Machine-learning estimates, not calculations

estimated DFT-HSE06 predicts that the complex formed by In substituting for Si and vanadium substituting for Si in 4H-SiC [P63mc] (remark: shallow levels aren't counted) has a transition level above valence band (0/-1) of 1.59 eV.
ML-HSE06 gives the Be_Ga substitutional defect with interstitial H as its nearest neighbour in wurtzite GaN [P63mc] a binding energy (positive if they attract) (between neutral defects) of 4.43 eV.
ML-predicted HSE06 predicts that a complex of a single Sc atom replacing In and the Ti-on-In substitution at nearest-neighbour separation in bixbyite In2O3 [Ia-3] has an equilibrium binding energy at the conduction band's bottom of 0.07 eV.
ML-predicted HSE06 gives the first-neighbour pair formed by substitutional Ga on the Si site and a single Ag atom replacing Si in beta-Si3N4 [P63/m] a binding energy of the 0 complex of 0.48 eV.
estimated HSE06 gives the 1NN complex of a single Mn atom replacing Hf with the Sr_Hf substitutional defect in polar orthorhombic HfO2 (remark: shallow levels aren't counted) an energy of the -4/-5 transition above the valence band top of 5.25 eV.
ML-HSE06 predicts that a single Na interstitial paired with the V_Si defect at nearest-neighbour distance in diamond cubic Si [Fd-3m] (remark: shallow levels aren't counted) has an energy of the +1/0 transition above the valence band top of 0.23 eV.
ML-estimated HSE06 gives a lanthanum atom occupying a germanium site beside fluorine on the oxygen site in hexagonal GeO2 a binding energy (positive if they attract) (F_O(-1) + La_Ge(-1) → F_O–La_Ge(-2)) of 0.45 eV.
ML-predicted HSE06 gives Sc on In's site next to a vacancy of Ga in InGaZnO4 [P2/m] (an ordered alloy) a charge-conserving binding energy for Sc_In(0) + v_Ga(-3) → Sc_In–v_Ga(-3) of 0.03 eV.
ML-estimated HSE06 gives the Mn_i defect adjacent to a vacant Zr site in monoclinic ZrO2 (remark: shallow levels aren't counted) a ε(+1/0) referenced to the valence band edge of 1.63 eV.
ML-HSE06 gives tellurium replacing an arsenic atom paired with an As_i interstitial in zinc-blende GaAs (remark: shallow levels aren't counted) a ε(+1/0) referenced to the valence band edge of 0.43 eV.
ML-predicted HSE06 gives the Al_Mg-P_Mg complex in periclase (MgO) (remark: shallow levels aren't counted) a thermodynamic +4/+2 level above the valence band of 2.59 eV.
ML-predicted HSE06 gives Re substituting for Zn next to the O vacancy in wurtzite ZnO [P63mc] a neutral-state association energy of 0.19 eV.
ML-estimated HSE06 predicts that a nearest-neighbor pair of Ta at an Al site and Re replacing an Al atom in wurtzite AlN has a binding energy for Re_Al(0) + Ta_Al(0) → Re_Al–Ta_Al(0) of 1.37 eV.
ML-r2SCAN gives Se migration by the vacancy mechanism in NiSi2 [Fm-3m] (fluorite-type, on Si's site, paired with a vacancy of Si) a rate-limiting migration barrier of 1.64 eV.
ML-predicted HSE06 predicts that a nearest-neighbor pair of substitutional Zn on the Y sublattice and a Ca atom occupying an Y site in bixbyite Y2O3 (remark: shallow levels aren't counted) has a -1/-2 level, VBM-referenced of 1.42 eV.
ML-estimated HSE06 predicts that a nearest-neighbor pair of a F interstitial and Zr at a Sr site in tetragonal SrTiO3 [I4/mcm] (remark: shallow levels aren't counted) has a +1/0 level, VBM-referenced of 3.25 eV.
surrogate HSE06 gives a nearest-neighbor pair of As on the In site and As substituting for In in zinc-blende InP (remark: shallow levels aren't counted) a E_C − ε(+2/+1) of 0.46 eV.
ML-HSE06 predicts that Ga occupying one Si site and the Ba_Si substitutional defect on neighbouring sites in α-quartz SiO2 has a neutral-state association energy of 1.96 eV.
ML-r2SCAN predicts that Co_i, q = +1 in zinc-blende AlAs has an energy barrier for diffusion (excluding formation) of 0.61 eV.
ML-estimated HSE06 gives a single N interstitial and the Sn-on-Ge substitution on neighbouring sites in diamond-cubic Ge a binding energy (positive if they attract) (between neutral defects) of 0.2 eV.
ML-estimated HSE06 predicts that Ca at a site normally held by Zn in the first coordination shell of Ag on the Zn sublattice in zinc-blende ZnS [F-43m] has a binding energy of the pair in charge state -1 of 0.04 eV.
surrogate HSE06 gives Ga at a site normally held by Sn paired with Li at an interstitial site at nearest-neighbour distance in litharge-type SnO a binding energy (Fermi level at the valence band's top) of 0.03 eV.
estimated HSE06 gives a complex of a Ca_Hf substitution and tungsten replacing a zirconium atom in HfZrO4 [Pc] (an ordered alloy) (remark: shallow levels aren't counted) a transition level above valence band (0/-1) of 3.48 eV.
ML-estimated HSE06 predicts that a complex of an extra, interstitial carbon atom and an extra, interstitial copper atom in C [Fd-3m] has a binding energy (positive if they attract) (Fermi level at mid-gap) of 2.99 eV.
estimated HSE06 predicts that a nearest-neighbor pair of a H atom at an interstitial site and Al on the W site in 2H-WS2 [P63/mmc] has a binding energy for Al_W(-2) + H_i(+1) → Al_W–H_i(-1) of 1.5 eV.
surrogate r2SCAN predicts that the Pd interstitial [+2] in Ga2O3 (β-phase) has a hopping barrier for long-range diffusion of 0.84 eV.
ML-HSE06 predicts that one Ni atom in place of a host Mo atom and the H_i defect on neighbouring sites in 2H-MoS2 [P63/mmc] has a binding energy (positive if they attract) (Ni_Mo(-1) + H_i(+1) → Ni_Mo–H_i(0)) of 0.98 eV.
ML-estimated HSE06 gives the nearest-neighbour configuration of Mg at a site normally held by B and Re occupying one B site in bulk hexagonal BN a charge-neutral pair binding energy of 3.12 eV.
estimated HSE06 gives N on O's site next to Na on Al's site in theta-Al2O3 [C2/m] a defect-pair binding energy for N_O(0) + Na_Al(-1) → N_O–Na_Al(-1) of 1.42 eV.
ML-r2SCAN predicts that platinum migration by the interstitial mechanism in LaAlO3 [R-3c] (rhombohedral, charge +2) has a hopping barrier for long-range diffusion of 2.38 eV.
estimated r2SCAN predicts that interstitial Zr atoms with charge +2 in bulk 2H-WSe2 has an energy barrier for diffusion (excluding formation) of 1.75 eV.
ML-HSE06 gives a complex of one Sc atom in place of a host Si atom and the N_i defect at nearest-neighbour separation in zinc-blende SiGe [F-43m] (an ordered alloy) a binding energy in the neutral charge state of 0.97 eV.